# Estimates from a network trained on simulations for known or invented materials (not simulated directly)

When glassy SiTiOxNy (Si:Ti = 79:21, O:N = 72:28) is calculated with an ML model of a learned potential, the density ρ is 2.73 g/cm^3.
We ran an ML model of a learned potential on glassy Ge42Se20Si14Te24 and found that its density ρ is 4.59 g/cm^3.
We ran an ML model of a learned potential on amorphous Sb23Mo23Se54 and found that its density ρ is 4.98 g/cm^3.
When glassy Ge46S38Te16 is calculated with an ML model of a learned potential, the density ρ is 4.07 g/cm^3.
When glassy Mg0.54Si0.38La0.08O1.42 is calculated with an ML model of a learned potential, the density ρ is 3.15 g/cm^3.
When glassy As14Ge15S55Te16 is calculated with an ML model of a learned potential, the density ρ is 3.28 g/cm^3.
When glassy Al0.5Si0.39Ti0.07Mg0.04O1.71 is calculated with an ML model of a learned potential, the density ρ is 2.59 g/cm^3.
We ran an ML model of a learned potential on amorphous As11Ge9Se80 and found that its density ρ is 4.08 g/cm^3.